Surrogate-model predictions

ML-HSE06 gives an interstitial C atom neighboring F substituting for O in monoclinic HfO2 (P2_1/c) a binding energy (positive if they attract) (F_O(+1) + C_i(-3) → F_O–C_i(-2)) of 1.55 eV.